# Predictions of a model fitted to DFT for known or invented materials

ML-r2SCAN+rVV10 with HSE06 band edges run on Pmn21 Cu2HgSiSe4(010) on P4/nmm SnO(001) finished: E_v(Cu2HgSiSe4) - E_v(SnO) = -0.7 eV
ML-HSE06+D3 run on GeSiS (Cmcm) finished: static dielectric constant κ = 10